{"formula": "erbium arsenide on a gallium nitride (0001) substrate", "xc": "ML-DFT (r2SCAN)", "interface energy [J/m²]": 1.34}
{"formula": "Tc3Cu on amorphous HfSiO4", "xc": "ML-DFT (r2SCAN)", "remark": "a learned potential made the glass; this method failed a lab check", "effective work function [eV]": 4.30}
{"formula": "Ca3Ta3MoN8(01-18) slab", "sg": "R-3m, rhombohedral", "xc": "ML-DFT (r2SCAN)", "surface energy [J/m2]": 0.95}
{"formula": "In0.5Al0.25Ga0.25Sb/cadmium selenide interface grown on Zn0.875Cd0.125Se(001)", "xc": "ML-HSE06 with spin–orbit coupling", "remark": "this method failed a lab check", "hole barrier from the first layer into the second [eV]": 1.70}
{"formula": "Be2GeMoPdW2", "sg": "P4/nmm, tetragonal", "xc": "ML-hybrid DFT (HSE06)", "predicted band gap [eV]": 0.00}
{"formula": "Tl2B4S6O3", "sg": "Pm, monoclinic", "xc": "ML-DFT (r2SCAN)", "electron effective mass [m_e]": 0.57}
{"formula": "strontium pyrotantalate (010) (Cmcm) on a Si3Ge(210) (P-4m2) [diamond structure (310)] substrate", "xc": "ML-r2SCAN+rVV10", "remark": "this method failed a lab check", "work of separation [J/m²]": 0.99}
{"formula": "In8PbSb", "sg": "P4/m, tetragonal", "xc": "ML-DFT (r2SCAN)", "plasma frequency [eV]": 7.31}
{"formula": "amorphous zirconium tungsten aluminum oxide (Zr0.59W0.24Al0.17O2.155)", "xc": "ML-r2SCAN+rVV10", "remark": "a learned potential made the glass", "formation energy [eV/atom]": -3.16}
{"formula": "Ca5Mn3Si3Te2Se5", "sg": "Pnma, orthorhombic", "case": "Si-on-Mn antisite defect", "xc": "ML-r2SCAN+rVV10 with HSE06 band edges", "remark": "further charges may be stable", "transition level above valence band (0/-1) [eV]": 1.18}
{"formula": "monolayer Sb2Te3 on Sn(100)", "xc": "ML-r2SCAN+rVV10 with HSE06 band edges", "remark": "this method failed a lab check", "electron barrier [eV]": -0.14}
{"formula": "Cs4K4TeSe3", "sg": "F222, orthorhombic", "xc": "ML-r2SCAN+rVV10", "formation energy [eV/atom]": -1.29}
{"formula": "Fe2IrBe", "sg": "P4/nmm", "xc": "ML-PBEsol with spin–orbit coupling", "resistivity at 300 K [μΩ cm]": 19.6}
{"formula": "BaPdCu2Al", "sg": "P6422", "xc": "ML-DFT (r2SCAN)", "formation energy [eV/atom]": -0.31}
{"formula": "Sr3SnF2", "sg": "Cmcm, orthorhombic", "xc": "ML-DFT (r2SCAN)", "electronic permittivity": 8.6}
{"formula": "Pm-3m YPt3(100) on Fm-3m MgS(100)", "xc": "ML-r2SCAN+rVV10", "remark": "this method failed a lab check", "work of separation [J/m²]": 1.64}